Predictions of a model fitted to DFT for real and hypothetical materials (not first-principles results)

Within ML-r2SCAN+rVV10, Si11.3Hf10.2Zr10.2Sr2.4O65.9 glass (remark: a learned potential made the glass) is found to have a mass per unit volume of 5.4 g/cm3.

Within ML-DFT-r2SCAN, the interface between CrSi and ZnO(10-10) is found to have an interface energy per unit area of 1.5 J m⁻².